Formula	Symmetry	Case	Theory	Remark	Result
RhSb on GaN(000-1)	-	-	ML-r2SCAN	-	specific interface energy γi 1.74 J m⁻²
HfCo/Si(110) Schottky contact	-	-	ML-r2SCAN	-	specific interface energy γi 0.53 J m⁻²
Ag2 Cl1 I1	No. 122	-	ML-r2SCAN+rVV10	-	electron effective mass m* 0.261 m_e
Ba2ScP2	Ibam	(130) surface	ML-r2SCAN+rVV10	-	E_vac − EF 2.21 eV
amorphous SiO2/HfO2 with a mixed-oxide dipole layer (75% Th, 25% Ta)	-	-	ML-r2SCAN	a learned potential made the glass; this method failed a lab check; the HfO2 is largely crystalline	shift in threshold voltage -0.331 V
V2AlC/GaN(10-10) Schottky contact	-	-	ML-r2SCAN with HSE06 band edges	this method failed a lab check	n-type Schottky barrier height 0.73 eV
Fm-3m KF(100) on Pm-3m LaAlO3(110)	-	-	ML-r2SCAN+rVV10	this method failed a lab check	work of separation (WoS) 0.54 J m⁻²
β-(Al0.125Ga0.875)2O3/β-Al0.25In0.5Ga1.25O3 interface, coherently strained to (001)-oriented β-Ga2O3	-	-	an ML model of a dielectric-dependent hybrid+SOC	this method failed a lab check	valence band step from β-Al0.25In0.5Ga1.25O3 to β-Al0.25Ga1.75O3 -0.18 eV
In1 O3 P1	No. 62	-	ML-r2SCAN	-	electronic part of the relative permittivity at the r²SCAN level 3.86
R-3c GaF3(11-20) on F-43m AlP(110)	-	-	ML-r2SCAN+rVV10	this method failed a lab check	work of separation (WoS) 1.50 J m⁻²
P42/mnm Ti2N(210)/6H SiC(0001)B Schottky contact	-	-	ML-r2SCAN+rVV10 with HSE06 band edges	this method failed a lab check	n-type Schottky barrier height 0.85 eV
amorphous Ge9S60Se31	-	-	ML-HSE06	a learned potential made the glass	predicted band gap Eg excluding band-tail states 2.83 eV